Estimated by a model fitted to DFT

We ran ML-HSE06 on a nearest-neighbor pair of a N atom at an interstitial site and Mg substituting for Si in 4H-SiC and found that its stabilization energy of the pair in Mg_Si(-2) + N_i(0) → Mg_Si–N_i(-2) is 0.53 eV.
When boron replacing a gallium atom next to fluorine in place of one oxygen atom in crystalline InGaZnO4, with Ga and Zn ordered in rows is calculated with surrogate HSE06, the binding energy evaluated at the valence band's top is 0.27 eV.
We ran ML-predicted HSE06 on a complex of In in place of one Zr atom and substitutional Mg on the Zr sublattice in monoclinic ZrO2 (P21/c) and found that its energy lowering upon pairing, In_Zr(-1) + Mg_Zr(-2) → In_Zr–Mg_Zr(-3) is -0.26 eV.
When a V_O vacancy beside beryllium substituting for silicon in orthorhombic Si2N2O is calculated with surrogate HSE06, the binding energy (positive if they attract) (Be_Si(-1) + v_O(+1) → Be_Si–v_O(0)) is 4.23 eV.
When W on Hf's site next to interstitial Be in monoclinic HfO2 is calculated with ML-estimated HSE06, the defect-pair binding energy for W_Hf(+2) + Be_i(+2) → W_Hf–Be_i(+4) is -0.66 eV.
We ran estimated HSE06 on Hf replacing an In atom beside Ca in place of one In atom in bixbyite In2O3 and found that its binding energy (attraction positive) for Ca_In(0) + Hf_In(+1) → Ca_In–Hf_In(+1) is 0.25 eV.
We ran estimated HSE06 on the 1NN complex of C on the O sublattice with Be on the Hf sublattice in HfZrO4 (Pc) (an ordered alloy) and found that its binding energy (positive if they attract) (Fermi level at mid-gap) is 4.09 eV.
When the C_i-F_i pair in rutile TiO2 (P42/mnm) is calculated with ML-HSE06, the binding energy (positive if they attract) (C_i(-1) + F_i(-1) → C_i–F_i(-2)) is 0.21 eV.